Estimated by a model fitted to DFT

Crystal  Symmetry  System  Theory  Remark  Result
C  Fd-3m  Be on C's site next to Be on C's site  ML-estimated hybrid DFT (HSE06)  shallow levels aren't counted  transition level above valence band (+1/0) 0.2 eV
theta-alumina  C2/m, monoclinic  B_Al-Ga_Al complex  ML-predicted hybrid DFT (HSE06)  shallow levels aren't counted  transition level above valence band (+1/0) 0.59 eV
h-BN  P63/mmc  F on N's site next to a vacancy of B  estimated hybrid DFT (HSE06)  shallow levels aren't counted  transition level above valence band (+1/0) 2.47 eV
baddeleyite-type hafnium oxide  -  Cu_i-O_i complex  estimated hybrid DFT (HSE06)  shallow levels aren't counted  transition level above valence band (+3/+2) 0.64 eV
c-silicon  -  substitutional Ag neighboring a vanadium interstitial defect  surrogate hybrid DFT (HSE06)  shallow levels aren't counted  transition level above valence band (+2/+1) 0.13 eV
β-gallium oxide  -  S_O-Si_O complex  estimated hybrid DFT (HSE06)  shallow levels aren't counted  transition level above valence band (+4/+2) 1.9 eV
wurtzite aluminum nitride  P63mc, hexagonal  Ga_Al-Mn_i complex  estimated hybrid DFT (HSE06)  shallow levels aren't counted  transition level above valence band (+1/0) 3.25 eV
monoclinic ordered Hf0.5Zr0.5O2  Pc, monoclinic  Ge_Zr-La_Zr complex, an ordered alloy  ML-hybrid DFT (HSE06)  shallow levels aren't counted  transition level above valence band (+2/+1) 0.42 eV
wurtzite gallium nitride  -  P_N-Ni_i complex  ML-hybrid DFT (HSE06)  shallow levels aren't counted  transition level above valence band (+2/+1) 0.92 eV
β-silicon carbide  -  Ta_C-v_C complex  ML-predicted hybrid DFT (HSE06)  shallow levels aren't counted  transition level above valence band (+2/+1) 1.04 eV
α-germanium  -  As_Ge-Li_i complex  ML-hybrid DFT (HSE06)  shallow levels aren't counted  transition level above valence band (+2/0) 0.56 eV
monoclinic zirconia  -  Mn_Zr-K_i complex  ML-predicted hybrid DFT (HSE06)  shallow levels aren't counted  transition level above valence band (-1/-2) 5 eV
zincblende zinc sulfide  -  H interstitial defect complexed with K substituting for Zn  surrogate hybrid DFT (HSE06)  shallow levels aren't counted  transition level above valence band (0/-2) 2.87 eV
monoclinic IGZO  P2/m, monoclinic  B_In-Fe_Zn complex, an ordered alloy  ML-hybrid DFT (HSE06)  shallow levels aren't counted  transition level above valence band (+1/0) 2.18 eV
wurtzite beryllium oxide  -  Na_Be-Zr_Be complex  surrogate hybrid DFT (HSE06)  shallow levels aren't counted  transition level above valence band (0/-1) 6.81 eV
zinc-blende gallium phosphide  -  As_P-F_P complex  surrogate hybrid DFT (HSE06)  shallow levels aren't counted  transition level above valence band (+1/0) 0.93 eV
cubic Y2O3  Ia-3  interstitial Be next to interstitial O  ML-hybrid DFT (HSE06)  shallow levels aren't counted  transition level above valence band (+2/0) 1.34 eV
rhombohedral perovskite lanthanum aluminate  -  Ga_La-Na_Al complex  estimated hybrid DFT (HSE06)  shallow levels aren't counted  transition level above valence band (+2/+1) 0.23 eV
α-quartz GeO2  P3121  I on O's site next to In on Ge's site  ML-estimated hybrid DFT (HSE06)  shallow levels aren't counted  transition level above valence band (+2/+1) 0.83 eV
rutile titanium dioxide  -  N_O-H_i complex  ML-estimated hybrid DFT (HSE06)  shallow levels aren't counted  transition level above valence band (+8/+6) 0.63 eV